Machine-learning estimates, not calculations

KAgO(101) on top of AlN(11-20)
functional: surrogate r2SCAN+rVV10
work of separation: 1 J/m²

Cu2SiS3(010) on top of Sc2S3(001)
functional: surrogate r2SCAN+rVV10
work of separation: 1.2 J/m²